Approximate values from a learned model for real and hypothetical materials (not calculations)

At the ML-r2SCAN+rVV10 with HSE06 band edges level, the SnS₂ (0001)/trigonal SiO₂ (101̄0) heterointerface shows a VBM of the film relative to the substrate of 2.47 eV. At the ML-r2SCAN+rVV10 level, a Bi (0001) coating on ZrSi₂ (111) (remark: this method failed a lab check) shows an ideal work of separation (W_sep) of 0.68 J m-2. At the ML-r2SCAN on a learned potential's paths level, nitrogen vacancy migration in C₃ScN₄ (space group #221) (path: the easiest) shows a migration barrier of 1.12 eV. At the ML-hybrid DFT (HSE06) level, Sr3In3Sn2TaO14 (space group P321) shows a clamped-ion dielectric permittivity ε(∞) of 3.50.